In place of calculations or measurements, all entries below give a machine-learned model's estimate of what the named method would yield. Some random noise has been added.

The value we adopt for the ML-predicted r2SCAN segregation energy per dopant atom of the O interstitial at the interface between Bi and Ge(111) (remark: an idealized interface) is about -0.6 eV.
The work of separation after relaxation for delafossite-type PtCoO2(01-12) coated with Rh(111), with C at a dose of 2.9e14 cm^-2 at the boundary (remark: not checked against measurements), according to ML-predicted r2SCAN, is 1.9 J/m².
For the first-neighbour pair formed by one Ag atom in place of a host Ge atom and B at a site normally held by Ge in Ge, the binding energy (drop in energy from two distant neutral defects to one neutral pair) at the ML-predicted HSE06 level of theory is 0.24 eV.
Within ML-predicted HSE06, the pairing energy (isolated neutral defects minus neutral pair, positive if bound) for substitutional Mg on the In site with a single In vacancy as its nearest neighbour in In0.5Ga0.5As, with In and Ga in alternate (001) planes (the real alloy is mostly random) comes to 0.1 eV.
The value we adopt for the ML-predicted HSE06 neutral-pair binding energy of the nearest-neighbour pair of the Ta_i defect and Al substituting for La in La2O3 is 2.3 eV.
Using ML-predicted HSE06, we find that the sequential binding energy (energy with which the preformed neutral cluster holds one further neutral interstitial) for the Pd interstitial added to a vacancy whose nearest neighbours include three In in Ge is 1.6 eV.
For the binding energy for a defect pair in Ge (Fd-3m) with substitutional Ga next to one B atom in an interstitial position (remark: all defects neutral), the ML-predicted HSE06 value is about 1.01 eV.
Estimated pair dissociation energy (energy needed to split the neutral pair into isolated neutral defects) for H substituting for Si as a nearest neighbour of the N_i defect in SiGe (ML-predicted HSE06): 2.0 eV.
Note that the ML-predicted r2SCAN interfacial work of separation for the Rh(111)-on-Li3PO4(110) (lithiophosphate structure) interface carrying an amount of O equivalent to 0.17 ML (remark: not checked against measurements) is 0.3 J/m2.
The value we adopt for the ML-predicted HSE06 defect-pair binding energy (all species neutral, positive for attraction) of a complex of the Mo adatom and an adsorbed B atom at nearest-neighbour separation in monolayer MoS2 is 1.5 eV.
ML-predicted r2SCAN+rVV10 predicts the film-substrate work of separation (including relaxation, with the impurity remaining on the surface where it is more stable) for FeSi-type CoSi(110) coated with Cd(0001), with a sheet density of 1.1e15 Cl atoms per cm² at the boundary (remark: this method has passed no lab check, and failed one on pairs that react) to be 0.9 J/m².
The pair binding strength (energy by which the neutral pair lies below its separate neutral constituents) that ML-predicted HSE06 assigns to a single Sb atom replacing Ge as a nearest neighbour of substitutional H in germanium is 1.6 eV.
Method: ML-predicted r2SCAN+rVV10; property: relaxed work of separation (impurity left on the energetically preferred surface); structure: the Zn(0001)/Ti-ended 211 MAX-type Ti2AlC(0001) junction incorporating Cr at a dose of 8.9e14 cm^-2 (remark: this method has passed no lab check, and failed one on pairs that react); value: 3.6 J/m2.
